Within ML-HSE06, N on O's site in MgZnO2 in Pmc21 (remark: further charges may be stable) is found to have a transition level below conduction band (0/-1) of 1.5 eV. Bromine incorporated on the oxygen sublattice (BrO) in LaBiCu₂O₂Se₂ in P4mm was studied in ML-HSE06 (remark: further charges may be stable), where its transition level below conduction band (0/-1) equals 0.0 eV. Within ML-r2SCAN+rVV10 with HSE06 band edges, Ta on S's site in GeS2 in P21/c (remark: further charges may be stable) is found to have a transition level below conduction band (0/-1) of 0.9 eV. Iron incorporated on the indium sublattice (FeIn) in CuHg₂InS₄ in Pmn2₁ was studied in ML-HSE06 (remark: further charges may be stable), where its transition level below conduction band (0/-1) equals 0.2 eV. Within ML-HSE06, a silicon self-interstitial (Siᵢ) in Al₄Si₃O₁₂ in Pnma (remark: further charges may be stable) is found to have a transition level below conduction band (0/-1) of 1.5 eV. An aluminum antisite on the magnesium site (AlMg) in LiMg₂AlTe₄ in I4̄2m was studied in ML-r2SCAN+rVV10 with HSE06 band edges (remark: further charges may be stable), where its transition level below conduction band (0/-1) equals 0.4 eV. Within ML-HSE06, magnesium incorporated on the zirconium sublattice (MgZr) in zirconium disulfide in P3̄m1 (remark: further charges may be stable) is found to have a transition level below conduction band (0/-1) of 1.4 eV. Within ML-r2SCAN with HSE06 band edges, hydrogen incorporated on the oxygen sublattice (HO) in BaMg₃(CO₃)₄ in R32 (remark: further charges may be stable) is found to have a transition level below conduction band (0/-1) of 2.7 eV. Within ML-HSE06, niobium incorporated on the hafnium sublattice (NbHf) in Lu₄Hf₃O₁₂ in P1̄ (remark: further charges may be stable) is found to have a transition level below conduction band (0/-1) of 1.3 eV. Selenium incorporated on the iodine sublattice (SeI) in rhenium triiodide in P2₁/m was studied in ML-r2SCAN+rVV10 with HSE06 band edges (remark: further charges may be stable), where its transition level below conduction band (0/-1) equals 0.4 eV. Within ML-DD-RSH-CAM, a hydrogen interstitial (Hᵢ) in stibiocolumbite (NbSbO₄) (remark: further charges may be stable) is found to have a transition level below conduction band (0/-1) of 0.6 eV. A copper interstitial (Cuᵢ) in Rb₃PdH₅ in P4/mbm was studied in ML-r2SCAN with HSE06 band edges (remark: further charges may be stable), where its transition level below conduction band (0/-1) equals 0.5 eV. Au on Y's site in YScO3 in Ibca was studied in ML-DD-RSH-CAM (remark: further charges may be stable), where its transition level below conduction band (0/-1) equals 3.6 eV. Substitutional Mn on the Y site in Al7YN8 in Pbam, #55 was studied in ML-r2SCAN with HSE06 band edges (remark: further charges may be stable), where its transition level below conduction band (0/-1) equals 2.3 eV. Within ML-r2SCAN+rVV10 with HSE06 band edges, Ti on Sn's site in SnSe2 in P-3m1 (remark: further charges may be stable) is found to have a transition level below conduction band (0/-1) of 0.1 eV. Within ML-HSE06, gold incorporated on the gallium sublattice (AuGa) in InGa₃N₄ in Cm (remark: further charges may be stable) is found to have a transition level below conduction band (0/-1) of 0.9 eV. Within ML-r2SCAN with HSE06 band edges, oxygen incorporated on the phosphorus sublattice (OP) in MgBeSn₂P₄ in I4̄ (remark: further charges may be stable) is found to have a transition level below conduction band (0/-1) of 1.0 eV. P on S's site in NbS4 in C2/c was studied in ML-HSE06 (remark: further charges may be stable), where its transition level below conduction band (0/-1) equals 0.9 eV. Within ML-HSE06, Ba on Lu's site in Lu2Ni2O7 in Fd-3m (remark: further charges may be stable) is found to have a transition level below conduction band (0/-1) of 1.2 eV. Fluorine incorporated on the oxygen sublattice (FO) in Ti(TeO₃)₂ in P2₁/c was studied in ML-DD-RSH-CAM (remark: further charges may be stable), where its transition level below conduction band (0/-1) equals 1.1 eV. Iridium incorporated on the magnesium sublattice (IrMg) in CaMg₂As₂ in P3̄m1 was studied in ML-HSE06 (remark: further charges may be stable), where its transition level below conduction band (0/-1) equals 0.8 eV. Tin incorporated on the bismuth sublattice (SnBi) in BiSb₇O₁₂ in C2/m was studied in ML-r2SCAN+rVV10 with HSE06 band edges (remark: further charges may be stable), where its transition level below conduction band (0/-1) equals 1.9 eV. Yttrium incorporated on the aluminum sublattice (YAl) in GaAlAs₂ in R3m was studied in ML-HSE06 (remark: further charges may be stable), where its transition level below conduction band (0/-1) equals 0.0 eV. As on S's site in CsDyS4 in P4/nbm was studied in ML-r2SCAN+rVV10 with HSE06 band edges (remark: further charges may be stable; 4f levels left out), where its transition level below conduction band (0/-1) equals 1.3 eV.